Ti2NbHg [P4/mmm] was studied in ML-DFT (PBEsol), where its shear modulus equals 46.1 GPa.
Within ML-r2SCAN meta-GGA, a neutral O vacancy in MoO(SnO4) [P21/c] (O-rich) is found to have an E_form of 3.32 eV.
Within ML-r²SCAN+rVV10 with HSE06 band edges, Re(0001) deposited on monazite-structured LaPO4(001) is found to have an Ec − EF at the interface of 3.13 eV.
In0.5Ga0.5P/Si0.75Ge0.25 on Si0.4375Ge0.5625(110) was studied in ML-HSE06 with spin–orbit coupling (remark: this method failed a lab check), where its valence band step from the second layer to the first layer equals -0.29 eV.
Ca2ZrTe4 (2 0 1) [#55] was studied in ML-r²SCAN+rVV10, where its E_vac − E_VBM equals 4.84 eV.
amorphous As16S84 was studied in ML-HSE06 hybrid DFT (remark: a learned potential made the glass), where its estimated band gap (tail states excluded) equals 3.00 eV.
Within ML-r²SCAN+rVV10, amorphous Zn0.57Ta0.43O1.645 (remark: a learned potential made the glass) is found to have a modulus of elasticity of 92 GPa.
Within ML-r²SCAN+D3, amorphous As69S25Se6 (remark: a learned potential made the glass) is found to have a formation energy of 0.04 eV atom⁻¹.
Within ML-r2SCAN meta-GGA, the (010) surface of P2Sn2O9 [Cc] (from the bulk band edges) is found to have an E_vac − E_VBM of 9.54 eV.
In3SbSe6 [P3] was studied in ML-r²SCAN+rVV10, where its formation energy from the elements equals -0.55 eV atom⁻¹.
Within ML-r2SCAN meta-GGA, Si2As2O7 [#12] is found to have a static dielectric constant of 8.6.
Within an ML model of the study of adsorption in HSE06 (starting from r²SCAN's structures), V3Cr3GeSi (1 1 1) [#206] is found to have a ΔE_H* (HSE06) of -1.18 eV.
the β-Al1.25Ga0.75O3/β-Al0.25In0.25Ga1.5O3 heterojunction, pseudomorphic on β-Ga2O3(−201) was studied in an ML model of a dielectric-dependent hybrid with spin–orbit coupling (remark: this method failed a lab check), where its valence band step from the second layer to the first layer equals -0.39 eV.
the Ba0.5Pb0.5Zr0.5Ge0.5O3/PbHfO3 heterojunction, pseudomorphic on K0.5Na0.5Ta0.25Nb0.75O3(001) was studied in an ML model of a dielectric-dependent hybrid with spin–orbit coupling (remark: this method failed a lab check), where its conduction band step from the first layer to the second layer equals -1.04 eV.
Mo4GaS3 [#139] was studied in ML-r2SCAN meta-GGA, where its ρ(300 K) equals 81 μΩ·cm.
BaPd2Pt2 [P4/nmm] was studied in ML-r²SCAN+rVV10, where its estimated VBM–CBM gap equals 0.00 eV.
V5Ir [#65] was studied in ML-r2SCAN meta-GGA, where its bulk elastic modulus equals 234 GPa.
Sr2MgTeO6 [#225] was studied in ML-r²SCAN+rVV10, where its shear modulus equals 92 GPa.
amorphous AlSiSrOxNy (Al:Si:Sr = 50:38:12, O:N = 91:9) was studied in an ML model of a learned potential, where its mass density ρm equals 2.91 g/cm^3.
SrPd2Ag4 (3 0 1) [#139] was studied in ML-r2SCAN meta-GGA, where its work function φ equals 3.67 eV.
Ti2PtSe (21-31) [#187] was studied in ML-r2SCAN meta-GGA, where its E_surf equals 1.24 J/m^2.
Within ML-r²SCAN+rVV10, amorphous Zn32Hf31In31Si6 oxide (remark: a learned potential made the glass) is found to have a formation energy of -2.49 eV atom⁻¹.
Zr2TiSiBiN [#5] was studied in ML-r2SCAN meta-GGA, where its plasma energy ħω_p equals 2.17 eV.
RbMg2RuF9 [#10] was studied in ML-r2SCAN meta-GGA, where its estimated VBM–CBM gap equals 0.73 eV.
La2Mn2O5 [#58] was studied in ML-r²SCAN+U, where its formation energy from the elements equals -2.95 eV atom⁻¹.
Within ML-r2SCAN meta-GGA, TlGeZn (1 0 -1) [#12] is found to have a work function φ of 3.97 eV.
Within ML-HSE06 hybrid DFT, perovskite ErGaO3 (0 0 1) (from the bulk band edges) (remark: 4f levels left out) is found to have an E_vac − E_VBM of 7.04 eV.
Within ML-r²SCAN+rVV10, amorphous Al0.97Ti0.03O1.515 (remark: a learned potential made the glass) is found to have a formation energy of -3.22 eV atom⁻¹.
CsAuUP2S8 [R-3c] was studied in ML-r²SCAN+rVV10, where its formation energy from the elements equals -0.83 eV atom⁻¹.
Within ML-r2SCAN meta-GGA, In4AsS8 (1 0 0) [#8] is found to have an E_surf of 0.14 J/m^2.
Within ML-r²SCAN with HSE06 band edges, As on S's site in Cu2GeS3 [Cc] (remark: further charges may be stable) is found to have a charge-state transition level (-1/0) referenced to the VBM of 0.19 eV.
Within ML-HSE06 hybrid DFT, the (10-10) surface of La3ZnBiS7 [P63] (from the bulk band edges) is found to have an E_vac − E_VBM of 5.78 eV.